Calculated results with some random noise added

monoclinic HfO2 (P21/c), Mg on Hf's site next to Nb on Hf's site by approximate HSE06 => double acceptor level (-1/-2) below E$_{c}$ 1.86 eV
diamond (carbon), aluminum–vacancy pair by approximate HSE06 => donor ionization energy (+1/0) 4.96 eV
monoclinic zirconium(IV) oxide, fluorine incorporated on the oxygen sublattice next to fluorine incorporated on the oxygen sublattice by approximate HSE06 => binding energy of the complex (neutral pair from neutral constituents, positive = bound) 0.39 eV
BAs (F-43m), La migration by the vacancy mechanism, zinc-blende, on B's site, paired with a vacancy of B, charge -3 by approximate HSE06 => migration barrier for 3D percolation 3.4 eV